Task: estimate the ML-r2SCAN result for amorphous 69.8SiO2·18.3Al2O3·11.8TiO2 (remark: a learned potential made the glass).
Answer: predicted band gap including tail states 3.2 eV

Q: What does ML-r²SCAN with HSE06 band edges give for MoSi2 on Ge(110) (remark: this method failed a lab check)?
A: The n-type SBH is 0.6 eV.

Task: estimate the ML-r2SCAN result for a-Ga24Ge15Te30Se31 (remark: a learned potential made the glass).
Answer: ε(0) 16

Task: estimate the ML-r²SCAN+rVV10 result for cubic Cd15Bi4Pd15Rh2 in Im-3.
Answer: predicted bandgap energy 0.0 eV

Task: estimate the ML-RPBE result for a (10-11) slab of rhombohedral Y2Cu7 in R-3m.
Answer: ΔE_COOH* (RPBE) -1.6 eV

Q: What does ML-r²SCAN with HSE06 band edges give for an As_O center in trigonal MgZn4O5 in P3m1 (remark: further charges may be stable)?
A: The acceptor ionization energy (0/−) is 2.0 eV.

Task: estimate the ML-r2SCAN result for orthorhombic NbVNi6 in Pmm2.
Answer: predicted bandgap energy 0.0 eV

Q: What does ML-r²SCAN+rVV10 with HSE06 band edges give for Pnma MoO3(100) on R-3m Sr2NI(0001)?
A: The valence band step from Sr2NI to MoO3 is -2.2 eV.

Q: What does ML-r2SCAN give for a neutral Vac_O center in rhombohedral lanthanum vanadite (LaVO3) in R-3 (under oxygen-rich conditions)?
A: The defect formation energy is 5.9 eV.

Q: What does ML-r²SCAN and r²SCAN+rVV10 give for trigonal CsRbNaSb in P-3m1?
A: The static dielectric constant ε_0 is 11.

Q: What does ML-r²SCAN+rVV10 give for the W(110)/HfC(001) interface (remark: this method failed a lab check)?
A: The ideal work of separation is 3.6 J/m2.

Task: estimate the ML-r2SCAN result for a (110) slab of tetragonal FePtP in P4/nmm.
Answer: WF 4.8 eV

Task: estimate the ML-HSE06 result for a Mo_Mg center in triclinic MgMoO4·H2O in P-1 (remark: further charges may be stable).
Answer: charge-state transition level (+/0) referenced to the VBM 4.8 eV

Q: What does ML-r2SCAN give for YB12 on β-Ga2O3(-201)?
A: The specific interface energy γ_i is -1.2 J/m2.

Task: estimate the ML model of a dielectric-dependent hybrid+SOC result for SrTiO3/CaZr0.5Ti0.5O3 on NdGaO3(001) (remark: this method failed a lab check).
Answer: valence band step from CaZr0.5Ti0.5O3 to SrTiO3 0.5 eV

Q: What does ML-r²SCAN with HSE06 band edges give for a Mo_F center in tetragonal silver tetrafluoroaurate (AgAuF4) in I4/mcm (optimal growth conditions for forming the defect) (remark: further charges may be stable)?
A: The defect formation energy at mid-gap is 6.7 eV.

Task: estimate the ML-r2SCAN result for Nb2Pd9Te in P4/mmm.
Answer: ω_p 2.7 eV

Q: What does ML-r2SCAN give for a neutral V_C center in rhombohedral Ti3Al4C6 in R-3m (under carbon-rich conditions)?
A: The defect formation energy is -0.2 eV.

Q: What does ML-r²SCAN+U give for triclinic ZnSr(CO3)2 in P-1 (T = 300 K)?
A: The isotope-pure lattice thermal conductivity (LTC) is 2.1 W/(m·K).

Task: estimate the ML-r2SCAN result for orthorhombic Y3MgAl4Cu4Ag5 in Cmmm.
Answer: predicted bandgap energy 0.0 eV

Q: What does ML-PBEsol give for Hf2NbN3 in C2/m?
A: The G-modulus is 164 GPa.

Task: estimate the ML-revTPSS result for orthorhombic Sc3ZrIn4 in Pmma.
Answer: predicted bandgap energy 0.0 eV

Task: estimate the ML-r2SCAN result for a (100) slab of cubic Al3Ga in Fm-3m.
Answer: WF 4.2 eV

Q: What does ML-HSE06 give for monoclinic YSb3Te6 in C2/m?
A: The high-frequency dielectric constant is 18.

Q: What does ML-HSE06+SOC give for In0.8125Al0.1875As0.1875Sb0.8125/In0.0625Al0.9375Sb on GaSb(001) (remark: this method failed a lab check)?
A: The conduction band step from In0.8125Al0.1875As0.1875Sb0.8125 to In0.0625Al0.9375Sb is 0.6 eV.

Q: What does ML-r²SCAN+rVV10 give for Ba5Ce3Ag6Te13S in P42/m (at 300 K)?
A: The isotope-pure lattice thermal conductivity (LTC) is 0.8 W/(m·K).

Task: estimate the ML-r2SCAN result for Fe2S in R-3m.
Answer: electron-phonon resistivity at 300 K 74 μΩ·cm

Task: estimate the ML-r²SCAN+rVV10 with HSE06 band edges result for ScSe(100) (Fm-3m) on BaO2(001) (I4/mmm) (remark: this method failed a lab check).
Answer: n-type SBH 1.4 eV

Task: estimate the ML-r²SCAN with HSE06 band edges result for a F_S center in orthorhombic YAgS2 in Imma (optimal growth conditions for forming the defect) (remark: further charges may be stable).
Answer: defect formation energy at mid-gap 1.5 eV

Q: What does ML-r2SCAN give for a neutral V_Ba center in tetragonal Ba3CaHf4O12 in I4mm (under barium-rich conditions)?
A: The defect formation energy is 9.3 eV.

Task: estimate the ML-r2SCAN result for monoclinic K2HfNb3O9 in P2/m.
Answer: predicted bandgap energy 0.0 eV

Task: estimate the ML-r2SCAN result for Mg6In2N in P4/mmm.
Answer: G-modulus 35 GPa